Cu3Au (111) deposited on corundum-type Al2O3 (0001) was studied in ML-r2SCAN+rVV10, where its interface distance d_int equals 2.09 Å.

Al (111) deposited on Pt2Si (101) was studied in ML-r2SCAN+rVV10, where its interface distance d_int equals 1.97 Å.